These calculated values have been blurred a little, so none is exact

| Formula | Space group | System | Functional | Remark | Result |
|---|---|---|---|---|---|
| sapphire (Al2O3) | - | lanthanum in place of one aluminum atom next to a Cu_i interstitial | approximate HSE06 | the host may rearrange around La_Al–Cu_i(-1); the host may rearrange around Cu_i(-1) | binding energy for E_F pinned at the conduction band's bottom 0.76 eV |
| monoclinic HfO2 | - | substitutional N on the O sublattice paired with N replacing an O atom | approximate HSE06 | - | association energy for N_O(+1) + N_O(+2) → N_O–N_O(+3) 4.23 eV |
| rutile SnO2 | P42/mnm | Al substituting for Sn paired with an In atom occupying a Sn site | approximate HSE06 | - | binding energy for E_F pinned at the conduction band's bottom -0.44 eV |
| 4H-SiC | P63mc, No. 186 | vanadium at the Si position paired with a Si-on-C antisite defect | approximate hybrid DFT (HSE06) | - | complex binding energy for neutral defects (> 0 is attractive) 0.4 eV |
| w-AlN | - | complex of a missing N atom and a H atom at an interstitial site | approximate HSE06 | - | defect-pair binding energy for v_N(+1) + H_i(-1) → v_N–H_i(0) 1.32 eV |
| Hf0.5Zr0.5O2 in hafnia's polar orthorhombic form, with Hf and Zr in alternate (001) planes | - | Al on Hf's site next to N on O's site | approximate HSE06 | - | binding energy (attraction positive) for Al_Hf(-1) + N_O(-1) → Al_Hf–N_O(-2) -0.22 eV |
| bixbyite In2O3 | Ia-3 | Mo_In-O_i pair | approximate HSE06 | - | association energy for Mo_In(+1) + O_i(0) → Mo_In–O_i(+1) 2.14 eV |
| baddeleyite (ZrO2) | - | Mg on Zr's site next to Si on Zr's site | approximate HSE06 | some electrons of Mg_Zr–Si_Zr(-3) may be the host's own | complex binding energy, Mg_Zr(-2) + Si_Zr(-1) → Mg_Zr–Si_Zr(-3) 0.34 eV |
| silicon | - | extra O atom between lattice sites as a nearest neighbour of one Pt atom in place of a host Si atom | approximate HSE06 | - | association energy for Pt_Si(0) + O_i(0) → Pt_Si–O_i(0) 0.38 eV |
| α-quartz GeO2 | P3121 | substitutional Al on the Ge site and the O monovacancy side by side | approximate HSE06 | - | stabilization energy of the pair in Al_Ge(-1) + v_O(+1) → Al_Ge–v_O(0) 1.79 eV |
| β-Si3N4 | - | B on Si's site next to interstitial H | approximate HSE06 | - | pair binding energy (B_Si(-1) + H_i(-1) → B_Si–H_i(-2)) -0.41 eV |
| zinc-blende InP | - | vacancy left by a missing P atom paired with the In monovacancy at nearest-neighbour distance | approximate HSE06 | v_In(0) can rearrange into a lower defect; the host may rearrange around v_In(0); v_In can rearrange into a lower defect | binding energy of the neutral pair 3.5 eV |
| bixbyite Sc2O3 | - | F on O's site next to F on O's site | approximate HSE06 | - | energy released by the reaction F_O(-1) + F_O(0) → F_O–F_O(-1) 0.16 eV |
| 2H-MoS2 | P63/mmc | F-on-S substitution with a vacancy on the S sublattice as its nearest neighbour | approximate HSE06 | - | charge-conserving binding energy for F_S(0) + v_S(0) → F_S–v_S(0) 0.19 eV |
| wurtzite GaN | - | 1NN complex of a single In atom replacing Ga with substitutional In on the Ga site | approximate HSE06 | - | complex binding energy with E_F at mid-gap -0.24 eV |
| β-Ga2O3 | - | one Be atom in place of a host Ga atom and In on the Ga sublattice on neighbouring sites | approximate HSE06 | - | fixed-charge binding energy (q = +1) 0.17 eV |
| cubic BAs | F-43m | nearest-neighbor pair of a H_i interstitial and silicon substituting for boron | approximate HSE06 | - | neutral-state association energy 2.18 eV |
| wurtzite ZnO | - | vacancy on the Zn sublattice paired with a single Ag atom replacing Zn at nearest-neighbour distance | approximate HSE06 | - | reaction energy gain for Ag_Zn(0) + v_Zn(-1) → Ag_Zn–v_Zn(-1) 0.56 eV |
| cubic Y2O3 | Ia-3 | Zr on the Y site next to a V_Y vacancy | approximate HSE06 | - | charge-conserving binding energy for Zr_Y(+1) + v_Y(-3) → Zr_Y–v_Y(-2) 1.33 eV |
| zinc-blende ZnSe | - | vacancy of Se next to interstitial H | approximate HSE06 | - | complex binding energy, v_Se(0) + H_i(+1) → v_Se–H_i(+1) 2.19 eV |
| InGaZnO4 | P2/m | vacancy on the Ga sublattice and Zn occupying one Ga site side by side, an ordered alloy | approximate HSE06 | the host may rearrange around Zn_Ga–v_Ga(+2); Zn_Ga–v_Ga(+2) has rearranged away from the named sites; the host may rearrange around v_Ga(0); v_Ga can rearrange into a lower defect | binding energy (attraction positive) for Zn_Ga(+1) + v_Ga(0) + h⁺ → Zn_Ga–v_Ga(+2) 2.17 eV |
| sphalerite-type CdTe | - | first-neighbour pair formed by As at a site normally held by Te and the Ga_Cd substitutional defect | approximate HSE06 | - | charge-neutral pair binding energy 1.76 eV |
| diamond-cubic Ge | - | Bi_Ge-Si_Ge pair | approximate HSE06 | - | binding energy at E_F = mid-gap -0.08 eV |
| zinc-blende GaSb | F-43m | nearest-neighbour pair of one Si atom in place of a host Sb atom and the Si-on-Sb substitution | approximate HSE06 | - | equilibrium binding energy at the conduction band's bottom -0.07 eV |